Neural-network predictions (not first-principles results):

| Formula | Symmetry | Functional | Energy at which direct absorption first reaches 10 per micrometre [eV] |
|---|---|---|---|
| Si11H12AuIN4O3 | P1 | ML-r2SCAN+rVV10 shifted to the HSE06 gap | 3.93 |